Approximate values from a learned model for materials that may not exist:

monoclinic ZrTe3 (001)/tetragonal Zr3GeO8 (001) interface | ML-r²SCAN+rVV10 with HSE06 band edges (remark: this method failed a lab check) | electron barrier 2.3 eV
Pb/ZnO (10-10) contact | ML-r²SCAN with HSE06 band edges (remark: this method failed a lab check) | electron barrier 0.0 eV
bilayer NbTe2 | ML-r²SCAN+rVV10 (remark: this method failed a lab check) | work of separation 0.45 J/m²
SrZrO3/KTaO3 on La0.5Bi0.5ScO3(001) | an ML model of a dielectric-dependent hybrid + SOC (remark: this method failed a lab check) | electron barrier from the first layer into the second -1.9 eV
orthorhombic TbBS3 (space group Pna21, #33) | ML-DFT-r2SCAN | mean lattice thermal conductivity with one isotope of each element at 300 K by the Boltzmann equation in r2SCAN 2.0 W/(m K)
Cs3AgI2 (space group Pcca) | ML-r²SCAN+rVV10, without spin-orbit coupling, averaged at 300 K, over all directions | mean hole mass 2.3 mₑ
monoclinic Cs2La5YN8 (cesium lanthanum yttrium nitride) (space group P21, #4), neutral lanthanum vacancy, lanthanum-rich environment | ML-DFT-r2SCAN | formation energy 5.0 eV
Li2CdGeS4 (space group Pmn21) | ML-DFT-HSE06 | electronic permittivity 4.4
Pd(001) on WC-ended W2C(110) (ζ-Fe2N structure) | ML-r²SCAN+rVV10 (remark: this method failed a lab check) | work of separation 4.4 J/m²
Ca3Ta on amorphous ZrO2 | ML-DFT-r2SCAN (remark: a learned potential made the glass; this method failed a lab check) | effective work function 3.5 eV
Mg2Nb2O7 (space group C2/m), Nb on Mg's site | ML-r²SCAN with HSE06 band edges (remark: further charges may be stable) | transition level above valence band (0/-1) 4.4 eV
tetragonal AcUO4 (actinium uranium oxide) (space group I41/amd, #141) | ML-DFT-r2SCAN | formation energy -3.7 eV/atom
hexagonal Na2FeSc3O7 (sodium iron scandium oxide) (space group P63/mmc, #194) | ML-DFT-r2SCAN | bulk modulus 130 GPa
hexagonal SrCo6As4 (strontium cobalt arsenide) (space group P-6m2, #187) | ML-DFT-r2SCAN | estimated band gap 0.0 eV
amorphous As6Te77Se17 | ML-r²SCAN+rVV10 (remark: a learned potential made the glass) | formation energy 0.1 eV/atom
monoclinic C11H7N5 (space group Cc, #9) | ML-r²SCAN+rVV10 | hole mass 7 m_e
amorphous In52Sn39Hf9 oxide | ML-r²SCAN+rVV10 (remark: a learned potential made the glass) | density 7.0 g/cm³
orthorhombic intermetallic Ni5Pt16 (space group Pmma, #51), neutral nickel vacancy, nickel-rich environment | ML-DFT-r2SCAN | formation energy 0.9 eV
melt-quenched amorphous Si0.43Na0.33P0.15Ba0.09O1.49 | ML-r²SCAN+rVV10 (remark: a learned potential made the glass) | density 2.8 g/cm³
crystalline HfZnC2 electrode on amorphous ZrO2 | ML-DFT-r2SCAN (remark: a learned potential made the glass) | unrelaxed work of separation 2.6 J/m²
Cr3Ru10Rh5 (space group P1) | ML-DFT-r2SCAN | estimated band gap 0.0 eV
NaPrO2 (space group P21/c), O vacancy | ML-DFT-HSE06 (remark: further charges may be stable; 4f levels left out) | transition level above valence band (+1/0) 3.8 eV
orthorhombic Cs2KAgF4 (cesium potassium silver fluoride) (space group Pmn21, #31) | ML-DFT-r2SCAN | hole mass 7 m_e
Ca3VO4 (space group P2/c), (121) surface | ML-r²SCAN+U | ionization potential 1.9 eV
rhombohedral intermetallic SmAlGa2Co(3-2-12) slab (space group R3, #146) | ML-DFT-r2SCAN | work function 4.0 eV
amorphous As90Sc6Al4 oxynitride with 9% N | ML-DFT-r2SCAN (remark: a learned potential made the glass) | formation energy -1.8 eV/atom
LaScO3/KTaO3 on a (001) SrSnO3 substrate | an ML model of a dielectric-dependent hybrid + SOC (remark: this method failed a lab check) | electron barrier from the first layer into the second -2.5 eV
melt-quenched amorphous InSiHfOxNy (In:Si:Hf = 43:32:25, O:N = 87:13) | ML-r²SCAN+rVV10 (remark: a learned potential made the glass) | formation energy -2.5 eV/atom
tetragonal La3CuSn3RuAu5 (space group I4/mmm, #139) | ML-DFT-r2SCAN | shear modulus 28 GPa
hexagonal LuB2 (lutetium diboride) (space group P6/mmm, #191) | ML-DFT-r2SCAN | estimated band gap 0.0 eV
rhombohedral intermetallic Ca3AlCu8 (space group R3m, #160) | ML-DFT-r2SCAN | plasma frequency 4.2 eV
rhombohedral intermetallic Ba2Mg12Ga5 (space group R-3m, #166) | ML-DFT-r2SCAN | bulk modulus 40 GPa